| formula | theory | dipole potential step across the interface [eV] |
|---|---|---|
| Si(111) [Fd-3m] covered by PdCoO2(01-15) [R-3m] | ML-r2SCAN+rVV10 | 0.05 |
| CaS(100) [Fm-3m] covered by Y3Ge5(010) [Fdd2] | ML-r2SCAN+rVV10 | 0.83 |
| Y3Al5O12(100) [Ia-3d] covered by Pt(100) [Fm-3m], lattice match 2 | ML-r2SCAN+rVV10 | 1.45 |
| WSe2(0001) [P6_3/mmc] covered by BaAgSb(10-12) [P6_3/mmc] | ML-r2SCAN+rVV10 | -0.54 |